Estimates for ideal, clean interfaces

Calculations on NiAl(110) deposited on Pd₂Si(0001) (Fe2P type) with ML-predicted r2SCAN+rVV10 (remark: this method has passed no lab check, and failed one on pairs that react) yield a reversible work per unit area to separate the interface into two free surfaces of 2.97 J m⁻².
Calculations on tetragonal FePt(001) deposited on cubic SrSe(100) with ML-predicted r2SCAN+rVV10 (remark: this method failed a lab check: work of separation) yield a work per unit area to separate the interface into two free surfaces of 1.24 J m⁻².
With ML-predicted r2SCAN+rVV10, we obtain for orthorhombic Bi₂TeO₆(010) deposited on tetragonal BaSrTi₂O₆(110) [perovskite (100)] a work per unit area to separate the interface into two free surfaces of 1.61 J m⁻².
Calculations on P6/mmm NbB2(11-20) on P63/mmc Ta4AlC3(0001) with ML-predicted r2SCAN+rVV10 yield a work per unit area to separate the interface into two free surfaces of 4.76 J m⁻².
With ML-predicted r2SCAN+rVV10, we obtain for hexagonal BaAg₅(112̄1) deposited on tetragonal Sr₃SiO₅(110) (remark: this method failed a lab check: work of separation) a work per unit area to separate the interface into two free surfaces of 1.25 J m⁻².
With ML-predicted r2SCAN+rVV10, we obtain for orthorhombic GeS(100) deposited on cubic Xe(110) a work per unit area to separate the interface into two free surfaces of 0.16 J m⁻².
With ML-predicted r2SCAN+rVV10, we obtain for rhombohedral Pt₂Te₃(0001) deposited on tetragonal PtS(101) (remark: this method failed a lab check: work of separation) a work per unit area to separate the interface into two free surfaces of 0.6 J m⁻².
Calculations on Im-3m Mo(111) on P-6m2 NbN(10-11) with ML-predicted r2SCAN+rVV10 yield a work per unit area to separate the interface into two free surfaces of 4.72 J m⁻².
With ML-predicted r2SCAN+rVV10, we obtain for hcp Os(101̄1) deposited on tetragonal Ti₃Ge(101) a work per unit area to separate the interface into two free surfaces of 5.61 J m⁻².
With ML-predicted r2SCAN+rVV10, we obtain for tetragonal Mo₅Si₃(100) deposited on orthorhombic CaAg(111) a work per unit area to separate the interface into two free surfaces of 2.3 J m⁻².
With ML-predicted r2SCAN+rVV10, we obtain for cubic FeSi(100) deposited on tetragonal LaOBr(001) a work per unit area to separate the interface into two free surfaces of 0.4 J m⁻².
With ML-predicted r2SCAN+rVV10, we obtain for Pm-3m YPt3(100) on Pnma Ca2SiO4(100) (remark: this method failed a lab check: work of separation) a work per unit area to separate the interface into two free surfaces of 1 J m⁻².
Calculations on Re(0001) on Al2SiO5(001) (andalusite structure) with ML-predicted r2SCAN+rVV10 (remark: this method failed a lab check: a work of adhesion's change between two substrates) yield a reversible work per unit area to separate the interface into two free surfaces of 1.28 J m⁻².
With ML-predicted r2SCAN+rVV10, we obtain for Fm-3m ScS(100) on R-3c Ti2O3(01-12) a work per unit area to separate the interface into two free surfaces of 1.8 J m⁻².
With ML-predicted r2SCAN+rVV10, we obtain for TaN(101̄1) [P6̄2m] deposited on hexagonal Ta₅N₆(101̄0) a work per unit area to separate the interface into two free surfaces of 3.9 J m⁻².
Calculations on cubic YB₆(111) deposited on tetragonal VNi₃(112) with ML-predicted r2SCAN+rVV10 yield a work per unit area to separate the interface into two free surfaces of 3.48 J m⁻².
With ML-predicted r2SCAN+rVV10, we obtain for hexagonal Ti₂AlC(0001) deposited on orthorhombic NbB(010) a work per unit area to separate the interface into two free surfaces of 4.1 J m⁻².
With ML-predicted r2SCAN+rVV10, we obtain for fcc Au(111) deposited on CsCl-type TbZn(110) a work per unit area to separate the interface into two free surfaces of 2.83 J m⁻².
With ML-predicted r2SCAN+rVV10, we obtain for cubic CoAl(111) deposited on hexagonal YCu₅(101̄0) a work per unit area to separate the interface into two free surfaces of 3.47 J m⁻².
With ML-predicted r2SCAN+rVV10, we obtain for cubic KBr(100) deposited on rock-salt MgO(100) a work per unit area to separate the interface into two free surfaces of 0.27 J m⁻².
With ML-predicted r2SCAN+rVV10, we obtain for β-Mo₂N(001) deposited on orthorhombic CsS(011) (remark: this method failed a lab check: work of separation) a work per unit area to separate the interface into two free surfaces of 1.22 J m⁻².
Calculations on Pm-3m ScAl3(100) on P63/mmc Tb(10-10) with ML-predicted r2SCAN+rVV10 yield a work per unit area to separate the interface into two free surfaces of 2.6 J m⁻².
With ML-predicted r2SCAN+rVV10, we obtain for Fd-3m LaRh2(111) on Fm-3m Al(111) a work per unit area to separate the interface into two free surfaces of 3.71 J m⁻².
Calculations on hexagonal Pm(0001) deposited on rock-salt InTe(111) with ML-predicted r2SCAN+rVV10 yield a work per unit area to separate the interface into two free surfaces of 2.2 J m⁻².
Calculations on rhombohedral Sr₂NI(101̄4) deposited on orthorhombic LaScO₃(111) with ML-predicted r2SCAN+rVV10 yield a work per unit area to separate the interface into two free surfaces of 0.96 J m⁻².
Calculations on fcc Au(111) deposited on tetragonal TiGa₃(101) with ML-predicted r2SCAN+rVV10 yield a work per unit area to separate the interface into two free surfaces of 2.64 J m⁻².
With ML-predicted r2SCAN+rVV10, we obtain for rhombohedral Ti₅Al₂C₃(0001) deposited on bcc Cr(111) a work per unit area to separate the interface into two free surfaces of 3.39 J m⁻².
With ML-predicted r2SCAN+rVV10, we obtain for P-6m2 MoC(11-20) on P-6m2 MoP(10-10) a work per unit area to separate the interface into two free surfaces of 3.11 J m⁻².
With ML-predicted r2SCAN+rVV10, we obtain for In(101) deposited on MgSiN₂(100) (β-NaFeO2 type) (remark: this method failed its lab check) a reversible work per unit area to separate the interface into two free surfaces of 1.28 J m⁻².
With ML-predicted r2SCAN+rVV10, we obtain for Ga(010) on MgTiO3(0001) (ilmenite structure) (remark: this method failed a lab check: a work of adhesion's change between two substrates) a reversible work per unit area to separate the interface into two free surfaces of 0.69 J m⁻².
Calculations on P4/mmm CoPt(001) on Fd-3m LuIr2(111) with ML-predicted r2SCAN+rVV10 yield a work per unit area to separate the interface into two free surfaces of 4.45 J m⁻².
With ML-predicted r2SCAN+rVV10, we obtain for C15 YRh₂(100) deposited on monoclinic Ni₃Sn₄(100) a work per unit area to separate the interface into two free surfaces of 3.78 J m⁻².